These calculated values have been blurred a little, so none is exact.

For the junction between the In₀.₂₅Ga₀.₇₅N layer and the underlying (0001)-oriented GaN, the electron barrier from GaN into In₀.₂₅Ga₀.₇₅N at the approximate r2SCAN level of theory is about -0.5 eV.
Within approximate r2SCAN, the electron barrier from Ge into GaAs for the GaAs/Ge(001) heterointerface comes to about -0.14 eV.
With approximate HSE06, the electron barrier from Ge into Si₀.₅Ge₀.₅ for the Si₀.₅Ge₀.₅/Ge(001) heterointerface (remark: the alloy is an ordered stand-in) is about -0.4 eV.
Estimated electron barrier from GaSb into InAs for the interface of InAs on GaSb(001) (approximate HSE06): -0.9 eV.
The electron barrier from Ge into Si₀.₅Ge₀.₅ for the Si₀.₅Ge₀.₅/Ge(001) heterointerface (remark: the alloy is an ordered stand-in), according to approximate r2SCAN, is about -0.31 eV.
With approximate HSE06, the electron barrier from Si into Si₀.₅Ge₀.₅ for the Si₀.₅Ge₀.₅/Si(001) heterointerface (remark: the alloy is an ordered stand-in) is about 0.1 eV.
At the approximate HSE06 level, the electron barrier from GaAs into AlAs for the junction between the AlAs layer and the underlying (001)-oriented GaAs is 0.22 eV.
Checked the approximate r2SCAN electron barrier from GaAs into Al₀.₂₅Ga₀.₇₅As for the junction between the Al₀.₂₅Ga₀.₇₅As layer and the underlying (001)-oriented GaAs and got about 0.2 eV.
In the case of the junction between the In₀.₅Al₀.₅As layer and the underlying (001)-oriented InP, the electron barrier from InP into In₀.₅Al₀.₅As from approximate r2SCAN is 0.4 eV.
Approximate HSE06 electron barrier from In₀.₅Ga₀.₅As into In₀.₅Al₀.₅As for the junction between the In₀.₅Al₀.₅As layer and the underlying (001)-oriented In₀.₅Ga₀.₅As: 0.5 eV.
Based on approximate HSE06, the electron barrier from Si into Si₀.₅Ge₀.₅ for the Si₀.₅Ge₀.₅/Si(110) heterointerface (remark: the alloy is an ordered stand-in) is estimated at 0.00 eV.
In approximate HSE06, the electron barrier from Si₀.₂₅Ge₀.₇₅ into Ge associated with the interface of Ge on Si0.25Ge0.75(001) (remark: the alloy is an ordered stand-in) is about 0.10 eV.
